Estimates from a network trained on simulations (not first-principles results).

With ML-HSE, we obtain for triclinic Bi₂B₄O₉ in P-1 a heat of formation of -2.07 eV/atom. Calculations on rhombohedral Cs₂Sr₂Te₃ in R-3m with ML-r²SCAN (remark: without LO-TO splitting) yield a highest optical phonon frequency at Γ of 142 cm-1. With ML-r²SCAN, we obtain for orthorhombic Cu₂AuAl in Pmmn a shear modulus μ of 44.7 GPa. With ML-r2SCAN+U, we obtain for rhombohedral Sc₄V₂Ni₄Sb₂O₁₉ in R3 a heat of formation of -2.45 eV/atom. With ML-r2SCAN+rVV10, we obtain for a-Be–Se–S (14 at.% Be, 43 at.% Se and 43 at.% S) (remark: a learned potential made the glass) a Young's modulus (Y) of 14.0 GPa. Calculations on Zr₂Pd in contact with Cd₂SeTe(001) with ML-r2SCAN with HSE06 band edges (remark: this method failed a lab check) yield an electron barrier height of -0.10 eV. Calculations on 1L MoSe₂ contacted by RuO₂(110) with ML-r2SCAN+rVV10 yield an ideal work of separation (unrelaxed) of 0.42 J m-2. With ML-r2SCAN+rVV10, we obtain for orthorhombic BaAg₂GeS₄ in I222 (temperature: 300) a directionally averaged lattice thermal conductivity κ_l at 300 K for a monoisotopic composition (Peierls–Boltzmann equation, r2SCAN) of 0.93 W/m·K. Calculations on Pnnm FeP₂(001) with a P6₃/mmc Al₅C₃N(0001) overlayer with ML-r2SCAN+rVV10 (remark: this method failed a lab check) yield a work of separation per unit area of 1.57 J m-2. With ML-r2SCAN+rVV10 with HSE06 band edges, we obtain for the I4/mmm Bi₂O₂Se(103)/R-3 TiNb₃O₆(10-11) interface a valence band discontinuity ΔE_v (positive if higher in Bi₂O₂Se) of -0.69 eV. Calculations on the (001) surface of Nb2FeCo9 in P4/mmm with ML-r²SCAN yield a surface energy of 2.54 J m-2. With ML-GGA-PBEsol, we obtain for CuZn3V4Mo4B8C4 in Pmm2 a bulk elastic modulus of 259 GPa. Calculations on monoclinic As₂TeS₂ in C2/m (at T = 300 K) with ML-r2SCAN+rVV10 yield a k_L (no isotope scattering) of 1.42 W/m·K. Calculations on tetragonal TiV₂Cu in P4mm with ML-r²SCAN yield an intraband plasma frequency of 3.09 eV. With ML-r²SCAN, we obtain for orthorhombic NbTa₂Al₃ in Cmmm an intraband plasma frequency of 5.45 eV. With ML-r²SCAN, we obtain for tetragonal Fe₃Mn₂PN₄ in P4/mmm a shear modulus μ of 90 GPa.